Rough figures, taken from calculations and perturbed at random.

This section concerns Y-vacancy-assisted migration of Y-site In in YOF (R$\bar{3}$m, rhombohedral, q = -3), whose three-dimensional diffusion barrier (upper limit) in approximate DFT-r2SCAN is about 3.78 eV.
System: the Ga-N pair ($\mathrm{Ga_{Hf}}$–$\mathrm{N_{O}}$) in ordered Hf$_{0.5}$Zr$_{0.5}$O$_2$ (Pc, an ordered alloy); functional: approximate DFT-HSE06; E$_{bind}$ (energy released on pairing) for neutral defects: about 2.2 eV.
Entry for an aluminum–nitrogen divacancy ($\mathrm{V_{Al}}$–$\mathrm{V_{N}}$) in AlN: approximate DFT-HSE06 (−1/−2) defect level above the top of the valence band = about 2.68 eV.
For reference, the approximate HSE06 with spin–orbit coupling valence band lineup (Ge measured from AlP$_{0.875}$Sb$_{0.125}$) for Ge/AlP0.875Sb0.125 on GaAs(110) is 1.30 eV.
System: a Σ17(410) grain boundary in Cu with C in hole 1 and C in hole 2 and C in hole 3 and C for its roomy atom; functional: approximate LDA (Quantum ESPRESSO, on a learned potential's structure); segregation energy per point defect: about -1.2 eV.
